Estimates for ideal, clean interfaces

- P4/nmm TaMoN(001) on Pm-3m Ni3Si(100): surrogate r²SCAN+rVV10 ideal work of separation (W_sep) 3.1 J m⁻²